At the ML-RPBE level, orthorhombic IrZr3Hf2O5 (100) (space group Cmmm) shows an E_ads(O) from RPBE of -1.51 eV.

At the ML-RPBE level, cubic HfTh3O8 (111) (space group Pm-3m) shows an E_ads(H) from RPBE of 1.17 eV.

At the ML-RPBE level, cubic Au7Rh (111) (space group Fm-3m) shows a RPBE-calculated adsorption energy E_ads for CO of -1.51 eV.

According to ML-r²SCAN, monoclinic PdH6C4O4 (111) (space group P21/m) has an Ead of H using r²SCAN of -0.08 eV.

At the ML model of the study of adsorption in HSE06 (starting from r²SCAN's structures) level, orthorhombic ordered Ba0.5Sr0.5Si2 (210) (space group Pnma) shows a HSE06 adsorption energy of N of -0.09 eV.

According to ML-RPBE, cubic AlNb3C (100) (space group Pm-3m) has an E_ads(H) from RPBE of -0.71 eV.

According to ML-r²SCAN, tetragonal HfBi2InK2Se8 (101) (space group P-4) has an OH adsorption energy using the regularized-restored SCAN (r²SCAN) functional of 0.04 eV.

According to ML-r²SCAN, monoclinic WPtSe3 (001) (space group Pm) has an Ead of C using r²SCAN of 4.52 eV.

According to an ML model of the study of adsorption in HSE06 (starting from r²SCAN's structures), the (110) surface of YPt3Zn2 (space group Cmmm) has a HSE06 adsorption energy of N of 0.40 eV.

At the ML model of the study of adsorption in HSE06+D4 (starting from r²SCAN's structures) level, monoclinic In3Cu7Y2 (10-1) (space group P2/m) shows an energy of adsorption of sulfur from D4-corrected HSE06 of -2.76 eV.

At the ML-RPBE level, tetragonal Al2ZnNi (100) (space group I4/mmm) shows an E_ads(H) from RPBE of -0.02 eV.

At the ML-RPBE level, tetragonal ZnIr4Ge4 (104) (space group P-4c2) shows a RPBE-calculated adsorption energy E_ads for OH of -0.13 eV.

At the ML model of the study of adsorption in HSE06 (starting from r²SCAN's structures) level, tetragonal Ga3Be (114) (space group I4/mmm) shows an adsorption energy E_ads of OH calculated with the HSE06 hybrid functional of -0.63 eV.

According to ML-RPBE, triclinic Rh5Cu5Ga3Mg6 (010) (space group P-1) has a RPBE-calculated adsorption energy E_ads for CO of -1.49 eV.

At the ML model of the study of adsorption in HSE06 (starting from r²SCAN+rVV10's structures) level, monoclinic CdLi2SiTe2Se2 (100) (space group C2) shows a HSE06 adsorption energy of H of 1.38 eV.

According to an ML model of the study of adsorption in HSE06+D4 (starting from r²SCAN's structures), Ni3P-type Ta3Ge (001) has a NH3 adsorption energy (HSE06+D4) of -1.48 eV.

According to ML-RPBE, the (110) surface of Fe2SiGa (space group Fm-3m) has a RPBE-calculated adsorption energy E_ads for CO of -1.78 eV.

At the ML model of the study of adsorption in HSE06 (starting from r²SCAN's structures) level, the (001) surface of Ca5Ru (space group Cmmm) shows a HSE06 adsorption energy of H of -0.81 eV.

According to ML-RPBE, tetragonal Ga2Nb3 (210) (space group P4/mbm) has a RPBE-calculated adsorption energy E_ads for CO of -1.97 eV.

At the ML-RPBE level, the (0001) surface of V4Ge2C3 (space group P63/mmc) shows a RPBE-calculated adsorption energy E_ads for OH of -0.11 eV.

At the ML-r²SCAN level, the (10-13) surface of Sc2Mn3Rh (space group P63/mmc) shows an Ead of H using r²SCAN of -0.95 eV.

At the ML-RPBE level, the (101) surface of NdPtGe (space group Pnma) shows an E_ads(H) from RPBE of -0.34 eV.

According to ML-r²SCAN, the (001) surface of Sn13Ir3 (space group Amm2) has an Ead of O using r²SCAN of 0.39 eV.

According to ML-RPBE, the (11-2) surface of Bi2CuCoO6 (space group C2/m) has a RPBE-calculated adsorption energy E_ads for CO of -0.52 eV.

According to ML-RPBE, tetragonal Au2LaSi2 (112) (space group P4/nmm) has an E_ads(H) from RPBE of -0.16 eV.

At the ML model of the study of adsorption in HSE06+D4 (starting from r²SCAN's structures) level, hexagonal ReCu3La4Si6O23 (20-21) (space group P-6m2) shows an energy of adsorption of hydrogen from D4-corrected HSE06 of -1.29 eV.

According to ML-RPBE, hexagonal Ni17La2 (10-11) (space group P6/mmm) has a RPBE-calculated adsorption energy E_ads for OH of -0.97 eV.

According to ML-RPBE, monoclinic IrRaO3 (010) (space group C2/c) has an E_ads(O) from RPBE of 1.43 eV.

According to ML-RPBE, the (20-1) surface of Cu2HfSe3 (space group C2/m) has an E_ads(H) from RPBE of 1.22 eV.

According to ML-r²SCAN, the (110) surface of WO2 (space group P42/mnm) has an OOH adsorption energy using the regularized-restored SCAN (r²SCAN) functional of 2.06 eV.

According to ML-BEEF-vdW, on RPBE's structures, monoclinic Cu4Hf3As4 (100) (space group Pm) has a ΔE_ads of N* (DFT, BEEF-vdW) of -0.94 eV.

At the ML-r²SCAN level, orthorhombic PtPd4Sn2Sr (101) (space group Pnma) shows a H2O adsorption energy using the regularized-restored SCAN (r²SCAN) functional of -0.82 eV.